# ML estimates for possibly hypothetical materials (not calculations)

ML-r2SCAN run on interface between crystalline IrRe and a-Al2O3 (remark: a learned potential made the glass; this method failed a lab check) finished: metal gate effective work function = 5.0 eV
ML-r²SCAN+rVV10 with HSE06 band edges run on Bi(0001) on a rock salt-type MgO(110) substrate finished: n-type Schottky barrier = 3.7 eV
ML-r2SCAN run on Y4Ti2Nb3Ru6W5 (R3) finished: ħω_p = 2.8 eV
ML-HSE06 + SOC run on In0.625Ga0.375As/Al0.6875Ga0.3125As0.375Sb0.625 interface, (001) orientation, at the in-plane lattice constant of InP (remark: this method failed a lab check) finished: band offset VBM(first layer) − VBM(second layer) = -0.2 eV
ML-r²SCAN+rVV10 with HSE06 band edges run on CsCl-type HoHg(111)/rhombohedral SbI3(01-12) contact (remark: this method failed a lab check; 4f levels left out) finished: n-type Schottky barrier = 0.7 eV
ML-r²SCAN with HSE06 band edges run on NiSi/AlGaN2(10-10) interface (remark: this method failed a lab check) finished: n-type Schottky barrier = 1.6 eV
ML-r2SCAN run on SrPdGa (Pnma), (001) face finished: vacuum work function = 2.5 eV
ML-r²SCAN+rVV10 with HSE06 band edges run on Ru(11-20)/1L MoSi2N4 (remark: this method failed a lab check) finished: n-type Schottky barrier = 0.1 eV
ML-r2SCAN run on PtZn2Ga8 (C2/m), neutral Pt vacancy, Pt-rich finished: ΔE_f = 2.4 eV
ML-HSE06 run on H12C14BrNO6 (Pmmn), In_H center (remark: further charges may be stable) finished: (+/0) CTL above the VBM = 1.3 eV
ML-r2SCAN run on Al2Zn3Ga4Te3S9 (Cm) finished: modulus of rigidity = 27 GPa
ML-r²SCAN with HSE06 band edges run on zinc fluoride (P4_2/mnm), Na_Zn center (remark: further charges may be stable) finished: (0/-) CTL above the VBM = 1.5 eV